# Approximate values from a learned model for materials that may not exist (not simulated directly)

ML-r2SCAN+rVV10 with HSE06 band edges run on Pnma Ni₃B (001)/Fd3̄m C (111), lattice match 3 (remark: this method failed a lab check) finished: electron barrier = 4.45 eV
ML-r2SCAN+rVV10 with HSE06 band edges run on Pmmn Ag3Sn(100) on C2/c BeP2(11-1) (remark: this method failed a lab check) finished: electron barrier = 0.86 eV
ML-r2SCAN+rVV10 with HSE06 band edges run on Pm-3m LaPd3(111) on I-42d AgAlTe2(101) (remark: this method failed a lab check) finished: electron barrier = 1.04 eV
ML-r2SCAN+rVV10 with HSE06 band edges run on P6/mmm CoSn(10-10) on P-4m2 CdZnTe2(100) [zincblende (110)] (remark: this method failed a lab check) finished: electron barrier = 0.69 eV
ML-r2SCAN+rVV10 with HSE06 band edges run on Fd-3m TiW(111) [bcc (111)] on I41/amd CaCrO4(100) (remark: this method failed a lab check) finished: electron barrier = 0.17 eV
ML-r2SCAN+rVV10 with HSE06 band edges run on Fm-3m Ca(111) on C2/c LuNbO4(010) (remark: this method failed a lab check) finished: electron barrier = 0.51 eV
ML-r2SCAN+rVV10 with HSE06 band edges run on I4₁md TaP (001)/Pmn2₁ Cu₂HgSiSe₄ (110) (remark: this method failed a lab check) finished: electron barrier = 0.24 eV
ML-r2SCAN+rVV10 with HSE06 band edges run on Fd3̄m HfMo₂ (100)/Pm3̄m TlBr (100) (remark: this method failed a lab check) finished: electron barrier = 0.17 eV
ML-r2SCAN+rVV10 with HSE06 band edges run on Pm-3m VIr3(110) on Fd-3m C(100) (remark: this method failed a lab check) finished: electron barrier = 4.30 eV
ML-r2SCAN+rVV10 with HSE06 band edges run on P6/mmm BaAg₅ (112̄1)/P3̄1m CaSb₂O₆ (112̄0) (remark: this method failed a lab check) finished: electron barrier = 1.08 eV
ML-r2SCAN+rVV10 with HSE06 band edges run on P6̄m2 WC (101̄0)/F4̄3m TaRuSb (100) (remark: this method failed a lab check) finished: electron barrier = 0.59 eV
ML-r2SCAN+rVV10 with HSE06 band edges run on I4̄ Ni₃P (110)/Fm3̄m PbS (100) (remark: this method failed a lab check) finished: electron barrier = -0.13 eV
ML-r2SCAN+rVV10 with HSE06 band edges run on Fm3̄m HfB₁₂ (110)/Pmn2₁ Ag₃AsS₄ (010) (remark: this method failed a lab check) finished: electron barrier = 0.71 eV
ML-r2SCAN+rVV10 with HSE06 band edges run on P4/nmm TaMoN (001)/R3̄c InF₃ (011̄2) (remark: this method failed a lab check) finished: electron barrier = 0.35 eV
ML-r2SCAN+rVV10 with HSE06 band edges run on P3̄m1 Ag₂F (011̄1)/P6₃/mmc BN (0001) (remark: this method failed a lab check) finished: electron barrier = 3.01 eV
ML-r2SCAN+rVV10 with HSE06 band edges run on Pm3̄m Cu₃Au (100)/F4̄3m CdTe (110) (remark: this method failed a lab check) finished: electron barrier = 0.19 eV
ML-r2SCAN+rVV10 with HSE06 band edges run on Fd3̄m SrPd₂ (100)/R3̄m RbTbSe₂ (101̄4), lattice match 2 (remark: this method failed a lab check; 4f levels left out) finished: electron barrier = 0.61 eV
ML-r2SCAN+rVV10 with HSE06 band edges run on I4/mmm TiAl3(101) on P42/mnm MgF2(101) (remark: this method failed a lab check) finished: electron barrier = 2.62 eV
ML-r2SCAN+rVV10 with HSE06 band edges run on I4/m Ti5Te4(110) on Pa-3 MgSe2(100) (remark: this method failed a lab check) finished: electron barrier = 1.20 eV
ML-r2SCAN+rVV10 with HSE06 band edges run on Fm-3m Th(100) on Cmc21 K2S3(100) (remark: this method failed a lab check) finished: electron barrier = 1.15 eV
ML-r2SCAN+rVV10 with HSE06 band edges run on P6₃/mmc Zr₃Al₃C₅ (0001)/Pnma Sr₃GeO (100) (remark: this method failed a lab check) finished: electron barrier = 0.74 eV
ML-r2SCAN+rVV10 with HSE06 band edges run on I4/mmm HfH₂ (112)/P4/nmm LaCuOSe (101) (remark: this method failed a lab check) finished: electron barrier = 0.92 eV
ML-r2SCAN+rVV10 with HSE06 band edges run on Pmmn Ag3Sn(100) on F-43m ZnSe(111)B, fit 3 (remark: this method failed a lab check) finished: electron barrier = 1.18 eV
ML-r2SCAN+rVV10 with HSE06 band edges run on Fm-3m Ag(111) on P21/c SrBiO3(011) (remark: this method failed a lab check) finished: electron barrier = 0.24 eV